Estimates for ideal, clean interfaces

I4_1/amd WB(001) on top of P4_2/mnm FeGa3(001)
functional: ML-predicted r²SCAN+rVV10
remark: this method failed a lab check: work of separation
interface separation energy: 2.99 J/m²

I4/mmm TiGa3(112) on R-3m Bi2Te2Se(0001)
functional: ML-predicted r²SCAN+rVV10
remark: this method failed a lab check: work of separation
interface separation energy: 0.68 J/m²

Fd-3m YNi2(100) on top of P4/nmm PaAs2(001)
functional: ML-predicted r²SCAN+rVV10
interface separation energy: 2.39 J/m²

Pnma GeS(001) on P4/nmm TmOI(001)
functional: ML-predicted r²SCAN+rVV10
interface separation energy: 0.15 J/m²

P6/mmm MgB2(10-11) on P213 RuSi(100)
functional: ML-predicted r²SCAN+rVV10
remark: this method failed a lab check: work of separation
interface separation energy: 2.98 J/m²

P21/c Pd7Se2(100) on Pm-3m VRh3(110)
functional: ML-predicted r²SCAN+rVV10
interface separation energy: 3.69 J/m²

P6_3/mmc C(0001) on top of Pm-3m SrZrO3(100)
functional: ML-predicted r²SCAN+rVV10
remark: this method failed a lab check: work of separation
interface separation energy: 0.47 J/m²

F-43m ZnTe(111)A on top of R-3m Ca2PI(0001)
functional: ML-predicted r²SCAN+rVV10
interface separation energy: 0.85 J/m²

P63/mmc LaSeF(0001) on Fm-3m Li2Se(111)
functional: ML-predicted r²SCAN+rVV10
interface separation energy: 0.65 J/m²

Fm-3m Al(100) on top of P2_1/m ZrTe3(10-1)
functional: ML-predicted r²SCAN+rVV10
interface separation energy: 0.88 J/m²

Pnma PtGe(001) on I41md TaAs(103)
functional: ML-predicted r²SCAN+rVV10
interface separation energy: 1.63 J/m²

Pm-3m HoHg(100) on top of F-43m GaAs(110)
functional: ML-predicted r²SCAN+rVV10
remark: this method failed a lab check: work of separation
interface separation energy: 2.23 J/m²

Fm-3m CaF2(110) on top of R3m RbIO3(11-20)
functional: ML-predicted r²SCAN+rVV10
interface separation energy: 0.49 J/m²

P6/mmm SrAg5(10-10) on top of Im-3m Nb(100)
functional: ML-predicted r²SCAN+rVV10
interface separation energy: 2.72 J/m²

P63/mcm Hf5Ge3(0001) on P-3m1 ZrSe2(0001)
functional: ML-predicted r²SCAN+rVV10
remark: this method failed a lab check: work of separation
interface separation energy: 1.83 J/m²

Pd(001) on Mo2N(001)
functional: ML-predicted r²SCAN+rVV10
remark: this method has passed no lab check, and failed one on pairs that react
work of interfacial separation per unit area: 3.73 J/m²